Predictions of a model fitted to DFT for possibly hypothetical materials

ThPO3 (P3, No. 143)
functional: ML-r²SCAN+rVV10
volume: 15.2 Å^3/atom

Im-3m Fe(110)/P6_3/mmc SrAgP(10-14) interface, fit 2
functional: ML-r²SCAN+rVV10 with HSE06 band edges
remark: this method failed a lab check
Schottky barrier to the valence band: 0.19 eV

Sc2Ni3SnGe4 (P-4m2, No. 115)
functional: ML-r2SCAN
Fermi-level density of states g(E_F) in the presence of SOC: 0.340 per eV per atom

Sc2AcPuO8 (P2/m)
functional: ML-r2SCAN
separation between the lowest conduction band and the next one of the same spin: 0.08 eV